Within ML-r²SCAN+rVV10, CaSn (P-62m) is found to have an upper limit of the phonon spectrum of 209 cm^-1.